Properties predicted by machine learning for materials that may not exist (not simulated directly).

According to ML-r2SCAN+rVV10, glassy GeO2–SiO2 (56 mol% GeO2, 44 mol% SiO2) (remark: a learned potential made the glass) has a formation energy of -2.27 eV/atom. At the ML-r2SCAN+D3 level, glassy Sb14Se77S9 (at.%) (remark: a learned potential made the glass) shows a formation energy of 0.03 eV/atom. At the ML-DFT-r2SCAN level, Sn on an InAlAs2(110) substrate shows an interface energy of 0.43 J/m². According to ML-r2SCAN+rVV10, glassy In2O3–SnO2–WO3–HfO2 (42.9 mol% In2O3, 35.7 mol% SnO2, 12.9 mol% WO3, 8.6 mol% HfO2) (remark: a learned potential made the glass) has a Young's modulus of 108 GPa. At the ML-DFT-r2SCAN level, Hg3Ni4Cu14Sc3Zr4 (R-3m, rhombohedral) shows a formation energy of -0.22 eV/atom. According to ML-r2SCAN+rVV10, a Ru(10-10) contact to ZrS3 monolayer has a unrelaxed work of separation of 4.43 J/m². According to ML-r2SCAN+U, SrFeTi(AsO4)3 (R3c) has a bulk modulus of 109 GPa. According to ML-DFT-r2SCAN, In2Ga2Ba (Pnma, orthorhombic) has a plasma frequency of 3.00 eV.